Output of a DFT surrogate for possibly hypothetical materials (not simulated directly):

With ML-r2SCAN with HSE06 band edges, we obtain for the ReB₂/Si(110) interface, with interfacial As (remark: this method failed a lab check) an electron barrier height of 0.2 eV.

With ML-GW (G0W0@r2SCAN), we obtain for holmium phosphate (P4/mnc) (remark: 4f levels left out) an estimated bandgap of 9.2 eV.

With ML-HSE06, we obtain for interstitial O in C13H12N2O4 (P21) (remark: further charges may be stable) a (+/0) level relative to the valence band maximum of 0.5 eV.

With ML-r2SCAN, we obtain for an amorphous SiO₂/HfO₂ stack with an oxide layer whose cations are 50% actinium and 50% zirconium (remark: a learned potential made the glass; this method failed a lab check; the HfO2 is largely crystalline) a V_t shift of -0.41 V.

With ML-r2SCAN, we obtain for the (100) surface of AgInSi2P4 (I-42m) a surface energy per unit area of 0.7 J/m^2.

With ML-r2SCAN+rVV10, we obtain for amorphous Zr48Al30Ta22 oxide (remark: a learned potential made the glass) an energy of formation from the elements of -3.4 eV/atom.

Calculations on MgPt₂Si (P6₃/mmc) with ML-r2SCAN yield an estimated bandgap of 0.0 eV.

Calculations on Au₆Pd₅Mg (Immm) with ML-r2SCAN yield an estimated bandgap of 0.0 eV.

Calculations on V₆Sc₄AsO₁₆ (Pnma) with ML-r2SCAN yield a hole effective mass of 12 mₑ.

With ML-r2SCAN, we obtain for NbO₅V (P4/n) an electron band mass of 1.2 mₑ.

With ML-r2SCAN, we obtain for the WNi₄/Cd₂SeTe(110) interface a γ_int of 1.2 J/m^2.

Calculations on lanthanum vanadate (P4₂/mmc) with ML-r2SCAN+U yield a G of 40 GPa.